Learned estimates of DFT results for materials that may not exist:

ML-DFT (r2SCAN) run on Lu2Co15Cr2 (Cm) finished: site magnetic moment (max.) = 2.27 Bohr magnetons